| crystal | method | remark | hole barrier [eV] |
|---|---|---|---|
| CuGa$_2$ deposited on CdZnTe$_2$ (110) | ML-r2SCAN with HSE06 band edges | this method failed a lab check | 0.80 |
| LaRh3 on c-BN(001) | ML-r2SCAN with HSE06 band edges | this method failed a lab check | 2.03 |
| Ti$_5$Sn$_3$ deposited on Ga$_2$AsSb (001) | ML-r2SCAN with HSE06 band edges | this method failed a lab check | 0.31 |
| Ti$_3$AlC$_2$ deposited on GaP (001) | ML-r2SCAN with HSE06 band edges | this method failed a lab check | 1.33 |
| LaPd$_5$ deposited on diamond (110) | ML-r2SCAN with HSE06 band edges | this method failed a lab check | 1.33 |
| IrSi deposited on O-terminated diamond (001) | ML-r2SCAN with HSE06 band edges | this method failed a lab check | 2.18 |
| FeSn deposited on Si (110) | ML-r2SCAN with HSE06 band edges | this method failed a lab check | 0.62 |
| Mg$_5$Ga$_2$ deposited on 3C-SiC (001) | ML-r2SCAN with HSE06 band edges | this method failed a lab check | 1.87 |
| Nb$_3$Ir deposited on ZnS (110) | ML-r2SCAN with HSE06 band edges | this method failed a lab check | 2.24 |
| RhIn deposited on GaN (0001) | ML-r2SCAN with HSE06 band edges | this method failed a lab check | 2.30 |
| Nb3Pt on Si(111) | ML-r2SCAN with HSE06 band edges | this method failed a lab check | 0.71 |
| MgLa deposited on AlGaN$_2$ (10$\bar{1}$0) | ML-r2SCAN with HSE06 band edges | this method failed a lab check | 2.49 |
| PtGe deposited on GaN (000$\bar{1}$) | ML-r2SCAN with HSE06 band edges | this method failed a lab check | 2.06 |
| PtSn4 on ZnTe(001) | ML-r2SCAN with HSE06 band edges | this method failed a lab check | 0.79 |
| GdSi$_2$ deposited on AlN (000$\bar{1}$) | ML-r2SCAN with HSE06 band edges | this method failed a lab check; 4f levels left out | 3.10 |
| HfPt$_3$ deposited on Ge (111) | ML-r2SCAN with HSE06 band edges | this method failed a lab check | 0.00 |
| Ti$_2$AlC deposited on 3C-SiC (001) | ML-r2SCAN with HSE06 band edges | this method failed a lab check | 2.05 |
| RhGa deposited on ZnO (10$\bar{1}$0) | ML-r2SCAN with HSE06 band edges | this method failed a lab check | 2.52 |
| CoSn$_2$ deposited on c-BN (110) | ML-r2SCAN with HSE06 band edges | this method failed a lab check | 3.39 |
| ZrNi$_3$ deposited on GaN (000$\bar{1}$) | ML-r2SCAN with HSE06 band edges | this method failed a lab check | 2.24 |
| Tm deposited on AlN (10$\bar{1}$0) | ML-r2SCAN with HSE06 band edges | this method failed a lab check; 4f levels left out | 3.29 |
| V$_3$Sn deposited on CdTe (001) | ML-r2SCAN with HSE06 band edges | this method failed a lab check | 0.80 |
| Hf$_2$Au deposited on GaN (0001) | ML-r2SCAN with HSE06 band edges | this method failed a lab check | 2.46 |
| TiSi deposited on c-BN (001) | ML-r2SCAN with HSE06 band edges | this method failed a lab check | 2.70 |